Surrogate-model predictions for real and hypothetical materials (not first-principles results):

We ran ML-r²SCAN+rVV10 with HSE06 band edges on the tetragonal BaTe2(112)/cubic GaP(110) heterojunction and found that its VBO (BaTe2 − GaP) is 0.57 eV.
When I4/mmm Ba2ZrS4(001) on P63mc ZnO(10-10) is calculated with ML-r²SCAN+rVV10 with HSE06 band edges, the VBO (Ba2ZrS4 − ZnO) is 0.76 eV.
We ran ML-r²SCAN+rVV10 with HSE06 band edges on the tetragonal PtS(110)/cubic Li3Sb(110) heterojunction and found that its VBO (PtS − Li3Sb) is -0.74 eV.
We ran ML-r²SCAN+rVV10 with HSE06 band edges on the layered antiperovskite Na4OI2(001)/cubic CdTe(100) heterojunction and found that its VBO (Na4OI2 − CdTe) is -0.72 eV.
We ran ML-r²SCAN+rVV10 with HSE06 band edges on F-43m CuCl(110) on I-42d CuInS2(110) and found that its VBO (CuCl − CuInS2) is -0.12 eV.
When the triclinic CaGe2O5(010)/hexagonal BeO(10-10) heterojunction is calculated with ML-r²SCAN+rVV10 with HSE06 band edges, the VBO (CaGe2O5 − BeO) is -0.41 eV.
When the rhombohedral CsICl2(01-12)/rhombohedral Al2O3(0001) heterojunction, fit 2 is calculated with ML-r²SCAN+rVV10 with HSE06 band edges, the VBO (CsICl2 − Al2O3) is 0.55 eV.
We ran ML-r²SCAN+rVV10 with HSE06 band edges on the hexagonal CdSe(0001)A/orthorhombic BaZnOS(011) heterojunction, fit 2 and found that its VBO (CdSe − BaZnOS) is 0.00 eV.
We ran ML-r²SCAN+rVV10 with HSE06 band edges on the cubic K2SnCl6(110)/fluorite CaF2(111) heterojunction, fit 2 and found that its VBO (K2SnCl6 − CaF2) is 1.42 eV.
When the CdSb-type ZnAs(010)/trigonal BaSb2O6(10-12) heterojunction is calculated with ML-r²SCAN+rVV10 with HSE06 band edges, the VBO (ZnAs − BaSb2O6) is 3.95 eV.
When the orthorhombic SrGd2O4(100)/cubic Ge(111) heterojunction, fit 3 is calculated with ML-r²SCAN+rVV10 with HSE06 band edges (remark: 4f levels left out), the VBO (SrGd2O4 − Ge) is -2.69 eV.
When the orthorhombic PtO2(100)/tetragonal BaHI(001) heterojunction is calculated with ML-r²SCAN+rVV10 with HSE06 band edges, the VBO (PtO2 − BaHI) is -0.34 eV.
We ran ML-r²SCAN+rVV10 with HSE06 band edges on the orthorhombic MgB7(011)/SiC(110) (F-43m) heterojunction and found that its VBO (MgB7 − SiC) is 0.93 eV.
When the tetragonal Ba2HfS4(001)/rhombohedral NiCl2(0001) heterojunction, fit 2 is calculated with ML-r²SCAN+rVV10 with HSE06 band edges, the VBO (Ba2HfS4 − NiCl2) is 2.61 eV.
We ran ML-r²SCAN+rVV10 with HSE06 band edges on the trigonal HfS2(0001)/cubic CeO2(111) heterojunction and found that its VBO (HfS2 − CeO2) is 0.03 eV.
We ran ML-r²SCAN+rVV10 with HSE06 band edges on the ferroelectric orthorhombic ZrO2(110)/tetragonal HgCdTe2(100) [zincblende (110)] heterojunction and found that its VBO (ZrO2 − HgCdTe2) is -2.82 eV.
When P-4m2 Ga2AsP(112) [zincblende (110)] on P42/nmc HfO2(100) is calculated with ML-r²SCAN+rVV10 with HSE06 band edges, the VBO (Ga2AsP − HfO2) is 3.69 eV.
When the rock-salt KF(100)/monoclinic Nb2O5(001) heterojunction, fit 2 is calculated with ML-r²SCAN+rVV10 with HSE06 band edges, the VBO (KF − Nb2O5) is -0.60 eV.
We ran ML-r²SCAN+rVV10 with HSE06 band edges on the tetragonal CdAs2(100)/rhombohedral SrNiF6(11-20) heterojunction and found that its VBO (CdAs2 − SrNiF6) is 3.18 eV.
When Fm-3m BaTe(100) on Pm-3m Ca3SnO(100) is calculated with ML-r²SCAN+rVV10 with HSE06 band edges, the VBO (BaTe − Ca3SnO) is -2.78 eV.
We ran ML-r²SCAN+rVV10 with HSE06 band edges on the tetragonal SnF4(001)/tetragonal Cu2ZnGeSe4(101) heterojunction and found that its VBO (SnF4 − Cu2ZnGeSe4) is -5.04 eV.
We ran ML-r²SCAN+rVV10 with HSE06 band edges on R-3m SnSb2Te4(0001) on Pna21 ZnGeN2(010) and found that its VBO (SnSb2Te4 − ZnGeN2) is 1.56 eV.
When the 1:2 ordered perovskite Ba3MgNb2O9(0001)/monoclinic Y2SiO5(11-1) heterojunction is calculated with ML-r²SCAN+rVV10 with HSE06 band edges, the VBO (Ba3MgNb2O9 − Y2SiO5) is 0.42 eV.
We ran ML-r²SCAN+rVV10 with HSE06 band edges on the tetragonal HgCdTe2(100) [zincblende (110)]/cubic SrZrO3(100) heterojunction, fit 3 and found that its VBO (HgCdTe2 − SrZrO3) is 2.12 eV.
We ran ML-r²SCAN+rVV10 with HSE06 band edges on the β-PbF2(110)/pyroxene-type BiGaO3(100) heterojunction and found that its VBO (PbF2 − BiGaO3) is -1.03 eV.
We ran ML-r²SCAN+rVV10 with HSE06 band edges on the orthorhombic AlInN2(100) [wurtzite (11-20)]/tetragonal Ba2CaWO6(001) heterojunction and found that its VBO (AlInN2 − Ba2CaWO6) is 1.74 eV.
We ran ML-r²SCAN+rVV10 with HSE06 band edges on C2/c Y2MoO6(010) on P21/c LaTaO4(100) and found that its VBO (Y2MoO6 − LaTaO4) is 0.38 eV.
When the tetragonal Ca2ZnN2(001)/aragonite-type LaBO3(101) heterojunction is calculated with ML-r²SCAN+rVV10 with HSE06 band edges, the VBO (Ca2ZnN2 − LaBO3) is 3.71 eV.
When I4/mmm Ca4Bi2O(001) on P63/mmc InGaO3(11-20) is calculated with ML-r²SCAN+rVV10 with HSE06 band edges, the VBO (Ca4Bi2O − InGaO3) is 3.83 eV.
We ran ML-r²SCAN+rVV10 with HSE06 band edges on F-43m AlP(110) on R-3c Al2O3(0001), fit 2 and found that its VBO (AlP − Al2O3) is 2.66 eV.
When the cubic InSb(100)/cuprite Cu2O(110) heterojunction is calculated with ML-r²SCAN+rVV10 with HSE06 band edges, the VBO (InSb − Cu2O) is 0.97 eV.
When the hexagonal AlN(10-10)/tetragonal Zr3GeO8(001) heterojunction is calculated with ML-r²SCAN+rVV10 with HSE06 band edges, the VBO (AlN − Zr3GeO8) is 1.62 eV.